Surrogate-model predictions

Task: estimate the estimated r2SCAN result for Fe(Ti) diffusing via V(Ti) in Ti in P63/mmc (hcp).
Answer: diffusion barrier 0.76 eV

Q: What does estimated HSE06 give for As on Hf's site next to Mg on Hf's site in HfO2 in Pca21?
A: The fixed-charge binding energy for As_Hf(+1) + Mg_Hf(-2) → As_Hf–Mg_Hf(-1) is 0.66 eV.

Task: estimate the ML-estimated HSE06 result for Na on Zr's site next to Si on Zr's site in m-ZrO2.
Answer: association energy for Na_Zr(+1) + Si_Zr(0) → Na_Zr–Si_Zr(+1) 1.3 eV

Task: estimate the surrogate HSE06 result for an extra, interstitial H atom paired with a Li interstitial in cubic Sc2O3 in Ia-3.
Answer: charge-neutral pair binding energy 3.88 eV

Q: What does surrogate HSE06 give for B at a site normally held by W immediately neighbouring one Mn atom in an interstitial position in tungstenite (WS2) in P63/mmc?
A: The binding energy associated with B_W(-2) + Mn_i(+2) → B_W–Mn_i(0) is 2.83 eV.

Task: estimate the ML-predicted HSE06 result for the F-on-Si substitution paired with P on the Si sublattice at nearest-neighbour distance in 4H-SiC in P63mc.
Answer: defect-pair binding energy for F_Si(0) + P_Si(+1) → F_Si–P_Si(+1) 0.72 eV

Q: What does ML-estimated HSE06 give for the P interstitial in the +3 charge state in SiGe in F-43m (ordered zinc-blende)?
A: The migration barrier is 1.09 eV.

Task: estimate the estimated HSE06 result for the Ba_Hf-V_Zr pair in Hf0.5Zr0.5O2 in hafnia's polar orthorhombic form, with Hf and Zr in alternate (001) planes.
Answer: binding energy for E_F pinned at mid-gap -0.31 eV

Task: estimate the ML-estimated HSE06 result for the first-neighbour pair formed by the V_Sr defect and W occupying one Ti site in tetragonal SrTiO3 (remark: shallow levels aren't counted).
Answer: position of the +2/0 level above the VBM 0.54 eV

Q: What does estimated HSE06 give for a nearest-neighbor pair of the nitrogen vacancy and nitrogen in place of one aluminum atom in wurtzite AlN (remark: shallow levels aren't counted)?
A: The 0/-1 thermodynamic level (from VBM) is 3.1 eV.

Q: What does ML-HSE06 give for the 0 state of Si_i in InGaAs2 in P-4m2 (ordered zinc-blende)?
A: The activation energy for migration is 0.56 eV.

Task: estimate the ML-HSE06 result for Sn occupying one La site in the first coordination shell of an extra N atom between lattice sites in hexagonal La2O3 in P-3m1 (remark: shallow levels aren't counted).
Answer: transition level above valence band (0/-2) 3.79 eV

Task: estimate the ML-predicted HSE06 result for Ag on Ge's site next to interstitial F in germanium (remark: shallow levels aren't counted).
Answer: location of ε(-1/-2) above the valence band edge 0.47 eV

Q: What does ML-HSE06 give for the As_Si-Lu_Si complex in α-quartz SiO2?
A: The binding energy (positive if they attract) (As_Si(-1) + Lu_Si(-1) → As_Si–Lu_Si(-2)) is -0.34 eV.

Q: What does estimated HSE06 give for a nearest-neighbor pair of interstitial Mn and substitutional F on the O sublattice in β-Ga2O3?
A: The binding energy (positive if they attract) (Fermi level at the host's own trapped hole's level) is -1.16 eV.

Task: estimate the ML-HSE06 result for Ti on W's site next to interstitial Co in bulk 2H-WSe2.
Answer: reaction energy gain for Ti_W(-1) + Co_i(+1) → Ti_W–Co_i(0) 0.66 eV